Output of a DFT surrogate for known or invented materials (not first-principles results):

| Compound | Space group | System | Theory | Remark | Result |
|---|---|---|---|---|---|
| zinc titanium nitride | R32, no. 155 | Va(N)[0] center, under nitrogen-rich conditions | ML-r2SCAN | - | E_form 2.51 eV |
| bilayer Sb2SAs2 | - | - | ML-r2SCAN+rVV10 | this method failed a lab check | ideal work of separation 0.350 J/m2 |